# Machine-learning estimates for known or invented materials

ML-HSE06 gives NiW2F10 (Cc, #9) a R (below Eg) of 0.0527. ML-HSE06 gives SrAl2TiO6 (R-3) a R (below Eg) of 0.080. ML-HSE06 predicts that LiZn2(BO3)Cl2 (R32, #155) has a R (below Eg) of 0.0493. ML-r2SCAN and r2SCAN+rVV10 gives Ga2S3 (Cc, #9) a R (below Eg) of 0.163. ML-HSE06 gives Sn(SbO4)F (Pnma, #62) a R (below Eg) of 0.084. ML-HSE06 predicts that C16H18FNO2 (C2, #5) has a R (below Eg) of 0.0546. ML-HSE06 predicts that Y4Te3S4 (C2/m, #12) has a R (below Eg) of 0.205. ML-HSE06 predicts that KYMo2O8 (Pbcn) has a R (below Eg) of 0.077. ML-HSE06 gives ZnAlSiP3 (Cm, #8) a R (below Eg) of 0.236. ML-r2SCAN and HSE06 gives YFe2(SO4)4 (C2/m, #12) a R (below Eg) of 0.071. ML-r²SCAN gives SrCa5O6 (C2/m) a R (below Eg) of 0.090. ML-r2SCAN and HSE06 gives BaTi3AsRhO12 (P-1, #2) a R (below Eg) of 0.143. ML-HSE06 predicts that NaRhSe2 (R3m) has a R (below Eg) of 0.274. ML-r2SCAN+rVV10 and HSE06 predicts that In3F8 (P21/c, #14) has a R (below Eg) of 0.0536. ML-r2SCAN and r2SCAN+rVV10 gives RbCu3S2 (P-3m1, #164) a R (below Eg) of 0.143. ML-HSE06 gives Bi2O2(CrO4) (C2/c, #15) a R (below Eg) of 0.163. ML-r2SCAN+U and HSE06 predicts that Ca5Co2Sc2O12 (C2, #5) has a R (below Eg) of 0.126. ML-HSE06 predicts that BCl3 (P6122, #178) has a R (below Eg) of 0.0498. ML-HSE06 gives Cs6NbCu6F22 (Cm, #8) a R (below Eg) of 0.0463. ML-r²SCAN gives BeZnSn2As4 (I-4, #82) a R (below Eg) of 0.312. ML-HSE06 gives ZnSiHgSe4 (P63, #173) a R (below Eg) of 0.197. ML-r²SCAN gives MgSbPO6 (P-31c) a R (below Eg) of 0.085. ML-HSE06 gives Th3S3N2 (Cmc21, #36) a R (below Eg) of 0.196. ML-r2SCAN and r2SCAN+rVV10 gives InSSe (Pnma, #62) a R (below Eg) of 0.222.